Approximate values from a learned model for known or invented materials:

ML-r2SCAN+rVV10 with HSE06 band edges run on monolayer WSSe (Se side down) on Au(111) (remark: this method failed a lab check) finished: n-type Schottky barrier = 1.15 eV